Estimated by a model fitted to DFT

[estimated r2SCAN+rVV10] cubic TaN(100)/Pd(100) junction: interface separation energy = 3.7 J/m2
[estimated r2SCAN+rVV10] Ba2PbO4(110)/YNiSb(100) junction: interface separation energy = 2.4 J/m2
[estimated r2SCAN+rVV10] Bi(0001)/SiC(110) (F-43m) junction (remark: this method failed a lab check: work of separation): interface separation energy = 1.1 J/m2
[estimated r2SCAN+rVV10] InGaP2(100) [zincblende (110)]/NaLuS2(10-14) junction: interface separation energy = 0.6 J/m2
[estimated r2SCAN+rVV10] MgCu2(100)/Os(0001) junction: interface separation energy = 3.6 J/m2
[estimated r2SCAN+rVV10] Y(0001) on ScN(001) (rock salt structure) (remark: this method failed its lab check): work of interfacial separation per unit area = 1.7 J/m2
[estimated r2SCAN+rVV10] Mo3B2(100)/cubic CdSe(100) junction (remark: this method failed a lab check: work of separation): interface separation energy = 2.5 J/m2
[estimated r2SCAN+rVV10] P21/m HfSe3(001) on Cmcm DyCl3(021): interface separation energy = 0.1 J/m2
[estimated r2SCAN+rVV10] Au(111)/Nb4O5(201) junction: interface separation energy = 1.7 J/m2
[estimated r2SCAN+rVV10] TiW(111) [bcc (111)]/Co2MnSi(110) junction: interface separation energy = 4.1 J/m2
[estimated r2SCAN+rVV10] ScSb(100)/CdF2(110) junction (remark: this method failed a lab check: work of separation): interface separation energy = 1.2 J/m2
[estimated r2SCAN+rVV10] NiAl(110) in contact with GeO2(110) (rutile type) (remark: this method failed a lab check: a work of adhesion's change between two substrates): work of interfacial separation per unit area = 1.4 J/m2
[estimated r2SCAN+rVV10] P21/c MoO2(010) on Pm-3m KMgF3(100) (remark: this method failed a lab check: work of separation): interface separation energy = 0.4 J/m2
[estimated r2SCAN+rVV10] ZrRh3(110)/SrN2O6(110) junction (remark: this method failed a lab check: work of separation): interface separation energy = 2.1 J/m2
[estimated r2SCAN+rVV10] Cr3C2(100)/Nb2GaC(0001) junction: interface separation energy = 5.1 J/m2
[estimated r2SCAN+rVV10] P63/mmc ZrNi3(10-10) on P63/mmc Os(10-10): interface separation energy = 6.2 J/m2